Surrogate-model predictions

## 4H-SiC, one Sn atom in place of a host C atom as a nearest neighbour of substitutional P on the Si site
estimated HSE06 results
remark: shallow levels aren't counted
(+2/+1) level measured from the valence band maximum: 0.15 eV

## zircon-type HfSiO4, Sn_Si substitutional defect with an interstitial Cl atom as its nearest neighbour
surrogate HSE06 results
remark: shallow levels aren't counted
energy of the 0/-1 transition above the valence band top: 3.71 eV